crystal & symmetry & case & functional & remark & result \\
\hline
TiIr3 on N-terminated diamond(110) & - & - & ML-r²SCAN with HSE06 band edges & this method failed a lab check & electron barrier 2.79 eV \\
monoclinic LiCr5S8 & Cm & (11-1) face, from the bulk band edges & ML-r²SCAN & - & ionization potential 5.64 eV \\
amorphous Fe61Nb24P15 & - & - & ML-r²SCAN & a learned potential made the glass; the modulus is about 15% above a fully relaxed glass's & Young's modulus 150 GPa \\
La3Pd2O6 & I4/mmm & - & ML-r²SCAN & - & bulk modulus 138 GPa \\